Approximate values from a learned model for real and hypothetical materials:

Mo2Se9 (P-1) was studied in ML-r²SCAN+rVV10, where its stiffness coefficient c12 equals 13 GPa. Within ML-r²SCAN, Y4Pt3Cu (P4/mmm) is found to have a stiffness coefficient c12 of 81 GPa. Within ML-r²SCAN, YGeMg4 (#216) is found to have a stiffness coefficient c12 of 37 GPa. Within ML-r²SCAN, TiSe (P63/mmc) is found to have a stiffness coefficient c12 of 64 GPa.